Estimates for ideal, clean interfaces

estimated r2SCAN+rVV10 gives I4/mcm cobalt distannide (101)/Fm-3m manganese sulfide (100) (remark: this method failed a lab check: work of separation) a work of separation (WoS) of 0.63 J m⁻².